Read every value below as a machine-learned estimate of what the stated method would give, not as a calculation or measurement. Some random noise has been added.

At the ML-estimated HSE06 level, the binding energy (energy released when two neutral defects form a neutral pair) for a defect pair in C with substitutional Nb next to a vacancy is 8.63 eV.
We consider the W_La substitutional defect and the Co interstitial on neighbouring sites in rhombohedral LaAlO3, for which the ML-estimated HSE06 neutral-pair binding energy is 2.3 eV.
The short answer is that the ML-estimated r2SCAN interfacial dopant segregation energy for N at an interstitial site at the interface that Si(111) forms with HfGe (remark: an idealized interface) is -1.7 eV.
Checked the ML-estimated HSE06 trapping energy (energy released when the neutral cluster binds one more neutral interstitial) for the C interstitial trapped by the AsV complex in silicon and got about 4.9 eV.
Estimated pair stabilization energy (energy saved by combining two neutral defects into a neutral complex) for the nearest-neighbour pair of a substitutional Te atom and a substitutional Ca atom in silicon (ML-estimated HSE06): 2.85 eV.
The ML-estimated r2SCAN number for the interfacial segregation energy (energy at the preferred interface site, taking the semiconductor interior as zero) of substitutional C on the Si site at the boundary between Si(001) and a film of TiRh3 (relaxed from COD 1537861) (remark: an idealized interface) is -0.33 eV.
ML-estimated HSE06 | ZrO2 containing substitutional Mn on the Zr site and the B_i defect as nearest neighbours | pair binding energy (neutral charge states, negative if unbound) | 5.04 eV
According to ML-estimated r2SCAN, the segregation energy for Ga at a site normally held by Si in the interfacial region of NiP3/Si(110) (remark: an idealized interface) equals -1.0 eV.
As for the Pt(111)/RuO2(110) (rutile structure) interface after the addition of 14.0 C atoms per square nanometre (remark: this method has passed no lab check, and failed one on pairs that react), the interfacial work of separation (both surfaces relaxed, impurity retained by the one that binds it more strongly) with ML-estimated r2SCAN+rVV10 comes out at 2.29 J/m2.
The table lists the ML-estimated HSE06 neutral-pair binding energy (positive when the pair is more stable than its separate neutral parts) for Mo at a site normally held by Ge and a single B interstitial in adjacent positions in the Ge (Fd-3m) lattice as about 1.98 eV.
Within the ML-estimated r2SCAN approximation, the minimum segregation energy (interface minus semiconductor interior, at the most favourable site) for Na at an interstitial site at the SiGe(001) face beneath a layer of NiSb (NiAs type) (remark: an idealized interface) takes the value about -2.0 eV.
For a defect pair in SiGe, ordered as zinc blende (the real alloy is random) with an interstitial vanadium atom next to a single Hf interstitial (remark: all defects neutral), the pairwise binding energy expected from ML-estimated HSE06 is 1.3 eV.
Estimated relaxed separation energy per unit area for Pt(001) on thortveitite-type Y2Si2O7(110) with 5.0 atoms of B per square nanometre between them (remark: this method failed a lab check: a work of adhesion's change between two substrates) (ML-estimated r2SCAN+rVV10): 1.35 J/m².
ML-estimated r2SCAN puts the relaxed adhesion energy (work per area to split the interface, minimized over which surface keeps the impurity) for an overlayer of Pt(111) on YF3(010) (β-YF3 structure) with B at a dose of 1.1e15 cm^-2 at the buried interface (remark: not checked against measurements) at 0.0 J/m2.
Evaluating the segregation energy (best interface site versus semiconductor bulk, negative values favour pile-up) for a single Ga atom replacing Si at the plane of contact between amorphous In0.8Nb0.2O1.7 and Si(001) (remark: an idealized interface; a learned potential made the glass) with ML-estimated r2SCAN gives -0.1 eV.
Density functional theory with ML-estimated HSE06 puts the binding energy (separated minus paired, all defects neutral) for a complex of a single Sr atom replacing B and the Ba_B substitutional defect at nearest-neighbour separation in bulk hexagonal BN at 2.5 eV.
Turning to the first-neighbour pair formed by Nb substituting for Zr and one Mo atom in place of a host Zr atom in ZrO2 (P21/c), the ML-estimated HSE06 binding energy (separated minus paired, all defects neutral) amounts to 3.42 eV.
